Machine-learning estimates, not calculations

the YRh₂(110) (Fd3̄m)/CaMoO₄(001) (I4₁/a) interface was studied in surrogate r²SCAN+rVV10 (remark: this method failed a lab check: work of separation), where its work of separation equals 1.51 J/m².
Cmcm HfSi2(021) on Pnnm Zr2Se(100) was studied in surrogate r²SCAN+rVV10, where its work of separation equals 2.02 J/m².
Within surrogate r²SCAN+rVV10, the AlAs(110) (F4̄3m)/InGaN₂(100) (Pmc2₁) [wurtzite (11-20)] interface is found to have a work of separation of 1.44 J/m².
the Cr(110) (Im3̄m)/PbS(111) (Fm3̄m) interface was studied in surrogate r²SCAN+rVV10 (remark: this method failed a lab check: work of separation), where its work of separation equals 1.42 J/m².
Ag(111) on TiC(110) (rock salt structure) was studied in surrogate r²SCAN+rVV10 (remark: this method has passed no lab check, and failed one on pairs that react), where its work of separation equals 2.46 J/m².
the Ta(110) (Im3̄m)/Ag₃Sn(001) (Pmmn) interface was studied in surrogate r²SCAN+rVV10, where its work of separation equals 3.09 J/m².
the Hf₂S(101̄2) (P6₃/mmc)/TaP(001) (I4₁md) interface was studied in surrogate r²SCAN+rVV10, where its work of separation equals 4.72 J/m².
the Ca(100) (Fm3̄m)/ScS(100) (Fm3̄m) interface was studied in surrogate r²SCAN+rVV10, where its work of separation equals 0.79 J/m².
the Zr₅Si₃(0001) (P6₃/mcm)/Hf₅Si₃(0001) (P6₃/mcm) interface was studied in surrogate r²SCAN+rVV10, where its work of separation equals 4.66 J/m².
the Os(101̄1) (P6₃/mmc)/MnPt(101) (P4/mmm) interface was studied in surrogate r²SCAN+rVV10, where its work of separation equals 4.83 J/m².
the Ca(111) (Fm3̄m)/VH₂(111) (Fm3̄m) interface was studied in surrogate r²SCAN+rVV10, where its work of separation equals 1.56 J/m².
the Zr₃AlN(001) (Cmcm)/Ag₂SO₄(001) (Fddd) interface was studied in surrogate r²SCAN+rVV10 (remark: this method failed a lab check: work of separation), where its work of separation equals 2.5 J/m².
Fm-3m YSe(100) on Cmce KO(111) was studied in surrogate r²SCAN+rVV10 (remark: this method failed a lab check: work of separation), where its work of separation equals 0.28 J/m².
R-3 Pd20Te7(11-20) on R-3m La2GeI2(0001) was studied in surrogate r²SCAN+rVV10 (remark: this method failed a lab check: work of separation), where its work of separation equals 0.45 J/m².
Within surrogate r²SCAN+rVV10, Na(110) on top of CoSi(001) (remark: this method has passed no lab check, and failed one on pairs that react) is found to have a work of separation of 1.4 J/m².
the Ta₃Al₂C(110) (P4₁32)/PtSb(101̄0) (P6₃/mmc) interface was studied in surrogate r²SCAN+rVV10, where its work of separation equals 2.82 J/m².